Estimates from a network trained on simulations (not calculations)

Calculations on the La$_{0.5}$Bi$_{0.5}$LuO$_3$/SrZr$_{0.5}$Ti$_{0.5}$O$_3$ heterojunction, coherently strained to (001)-oriented PrScO$_3$ with an ML model of a dielectric-dependent hybrid + spin-orbit coupling (remark: this method failed a lab check) yield a conduction band offset (SrZr$_{0.5}$Ti$_{0.5}$O$_3$ relative to La$_{0.5}$Bi$_{0.5}$LuO$_3$) of -0.5 eV.

With an ML model of a dielectric-dependent hybrid + spin-orbit coupling, we obtain for KNbO3/Ba0.5Sr0.5TiO3 on YInO3(001) (remark: this method failed a lab check) a conduction band offset (Ba$_{0.5}$Sr$_{0.5}$TiO$_3$ relative to KNbO$_3$) of 0.5 eV.

With an ML model of a dielectric-dependent hybrid + spin-orbit coupling, we obtain for the PbSnO$_3$/PbGeO$_3$ heterojunction, coherently strained to (001)-oriented SrTiO$_3$ (remark: this method failed a lab check) a conduction band offset (PbGeO$_3$ relative to PbSnO$_3$) of -2.1 eV.

With an ML model of a dielectric-dependent hybrid + spin-orbit coupling, we obtain for the LaGaO$_3$/CaSnO$_3$ heterojunction, coherently strained to (001)-oriented SrTiO$_3$ (remark: this method failed a lab check) a conduction band offset (CaSnO$_3$ relative to LaGaO$_3$) of -1.3 eV.